* amorphous Tb2Sn2O7 on 4H-SiC: ML-r2SCAN with hybrid band edges (remark: a learned potential made the glass; this method failed a lab check; 4f levels left out) conduction-band offset (Tb2Sn2O7 minus 4H-SiC) -1.1 eV
* Si with an a-Nb0.7Er0.3O2.2 overlayer: ML-r2SCAN with hybrid band edges (remark: a learned potential made the glass; this method failed a lab check; 4f levels left out) conduction-band offset (Nb0.7Er0.3O2.2 minus Si) 0.4 eV
* amorphous Ti0.9Sc0.1O1.95 on InAlAs2: ML-r2SCAN with hybrid band edges (remark: a learned potential made the glass; this method failed a lab check) conduction-band offset (Ti0.9Sc0.1O1.95 minus InAlAs2) 0.4 eV
* 4H-SiC with an a-Hf0.8Lu0.2O1.9 overlayer: ML-r2SCAN with hybrid band edges (remark: a learned potential made the glass; this method failed a lab check) conduction-band offset (Hf0.8Lu0.2O1.9 minus 4H-SiC) 0.8 eV
* 1L-MoSe2 with an a-Sc0.8Zr0.2O1.6 overlayer: ML-r2SCAN with hybrid band edges (remark: a learned potential made the glass; this method failed a lab check) conduction-band offset (Sc0.8Zr0.2O1.6 minus MoSe2) 2.2 eV
* amorphous Ga0.6Nb0.4O1.9 on 4H-SiC: ML-r2SCAN with hybrid band edges (remark: a learned potential made the glass; this method failed a lab check) conduction-band offset (Ga0.6Nb0.4O1.9 minus 4H-SiC) 0.0 eV
* 1L-MoS2 with an a-Nd0.7Ti0.3O1.65 overlayer: ML-r2SCAN with hybrid band edges (remark: a learned potential made the glass; this method failed a lab check; 4f levels left out) conduction-band offset (Nd0.7Ti0.3O1.65 minus MoS2) 3.2 eV
* 4H-SiC with an a-Ta0.7Zr0.3O2.35 overlayer: ML-r2SCAN with hybrid band edges (remark: a learned potential made the glass; this method failed a lab check) conduction-band offset (Ta0.7Zr0.3O2.35 minus 4H-SiC) 0.3 eV
* GaN with an a-AlPrO3 overlayer: ML-r2SCAN with hybrid band edges (remark: a learned potential made the glass; this method failed a lab check; 4f levels left out) conduction-band offset (AlPrO3 minus GaN) 2.0 eV
* 1L-MoSe2 with an a-Hf0.6Ta0.4O2.2 overlayer: ML-r2SCAN with hybrid band edges (remark: a learned potential made the glass; this method failed a lab check) conduction-band offset (Hf0.6Ta0.4O2.2 minus MoSe2) 1.3 eV
* Ge with an a-La0.9B0.1O1.5 overlayer: ML-r2SCAN with hybrid band edges (remark: a learned potential made the glass; this method failed a lab check) conduction-band offset (La0.9B0.1O1.5 minus Ge) 2.9 eV
* 3C-SiC with an a-Al0.9Zr0.1O1.13N0.28 overlayer: ML-r2SCAN with hybrid band edges (remark: a learned potential made the glass; this method failed a lab check) conduction-band offset (Al0.9Zr0.1O1.13N0.28 minus 3C-SiC) 2.3 eV
* SiGe3 with an a-Hf0.7Y0.3O1.85 overlayer: ML-r2SCAN with hybrid band edges (remark: a learned potential made the glass; this method failed a lab check) conduction-band offset (Hf0.7Y0.3O1.85 minus SiGe3) 2.4 eV
* amorphous Pr2Ti2O7 on GaP: ML-r2SCAN with hybrid band edges (remark: a learned potential made the glass; this method failed a lab check; 4f levels left out) conduction-band offset (Pr2Ti2O7 minus GaP) 0.9 eV
* amorphous B0.5Sm0.5O1.29N0.14 on 4H-SiC: ML-r2SCAN with hybrid band edges (remark: a learned potential made the glass; this method failed a lab check; 4f levels left out) conduction-band offset (B0.5Sm0.5O1.29N0.14 minus 4H-SiC) 1.1 eV
* 1L-WS2 with an a-N0.7Y0.3O2.2 overlayer: ML-r2SCAN with hybrid band edges (remark: a learned potential made the glass; this method failed a lab check) conduction-band offset (N0.7Y0.3O2.2 minus WS2) 1.3 eV
* 1L-MoS2 with an a-Be0.7Ta0.3O1.45 overlayer: ML-r2SCAN with hybrid band edges (remark: a learned potential made the glass; this method failed a lab check) conduction-band offset (Be0.7Ta0.3O1.45 minus MoS2) 2.2 eV
* GaN with an a-Pt0.6N0.4O1.6 overlayer: ML-r2SCAN with hybrid band edges (remark: a learned potential made the glass; this method failed a lab check) conduction-band offset (Pt0.6N0.4O1.6 minus GaN) 1.2 eV
* amorphous Ti0.8Mg0.2O1.8 on monolayer WSe2: ML-r2SCAN with hybrid band edges (remark: a learned potential made the glass; this method failed a lab check) conduction-band offset (Ti0.8Mg0.2O1.8 minus WSe2) 0.1 eV
* 1L-MoSe2 with an a-Ti0.8Hf0.2O2 overlayer: ML-r2SCAN with hybrid band edges (remark: a learned potential made the glass; this method failed a lab check) conduction-band offset (Ti0.8Hf0.2O2 minus MoSe2) 0.2 eV
* AlGaAs2 with an a-TaGaO4 overlayer: ML-r2SCAN with hybrid band edges (remark: a learned potential made the glass; this method failed a lab check) conduction-band offset (TaGaO4 minus AlGaAs2) 0.6 eV
* amorphous Si2Tb2O7 on 4H-SiC: ML-r2SCAN with hybrid band edges (remark: a learned potential made the glass; this method failed a lab check; 4f levels left out) conduction-band offset (Si2Tb2O7 minus 4H-SiC) 1.6 eV
* amorphous Mg2Ta2O7 on GaN: ML-r2SCAN with hybrid band edges (remark: a learned potential made the glass; this method failed a lab check) conduction-band offset (Mg2Ta2O7 minus GaN) 1.7 eV
* GaN with an a-Ga0.8Si0.2O1.6 overlayer: ML-r2SCAN with hybrid band edges (remark: a learned potential made the glass; this method failed a lab check) conduction-band offset (Ga0.8Si0.2O1.6 minus GaN) 1.0 eV